Properties predicted by machine learning for possibly hypothetical materials (not first-principles results)

With ML-HSE06 with spin–orbit coupling, we obtain for the MgSeTe (Te content 6.25%)/InGaAs (In content 56.25%) heterojunction, pseudomorphic on InP(001) (remark: this method failed a lab check) a conduction band discontinuity ΔE_c (positive if higher in In0.5625Ga0.4375As) of -1.1 eV.
With ML-HSE06 with spin–orbit coupling, we obtain for the AlP/GeSn (Sn content 3.125%) heterojunction, pseudomorphic on GaAs(001) (remark: this method failed a lab check) a conduction band discontinuity ΔE_c (positive if higher in Ge0.96875Sn0.03125) of 0.4 eV.